Neural-network predictions for possibly hypothetical materials

We ran ML-r2SCAN on Pt2ZrCu (P63/mmc) and found that its permittivity at 633 nm (ε1) is 7.8.

We ran ML-r2SCAN on RuZn$_{4}$Mg$_{5}$La (P$\bar{3}$m1) and found that its rms Fermi velocity is 4.96 ×10⁵ m/s.

When LuIr3Ge2 (Imma) is calculated with ML-r2SCAN, the interband ε2 (0.75 eV) is 30.6.

We ran ML-r2SCAN shifted to the HSE06 gap on MgCdF$_{4}$ (P2$_{1}$/c) and found that its birefringence at 589 nm is 0.0228.